Estimates, from a fitted model

Right, the ML-estimated work function of Dy2Cd is 3.17 eV.
Right, the ML-estimated work function of Ge0.9Sn0.1S is 5.38 eV.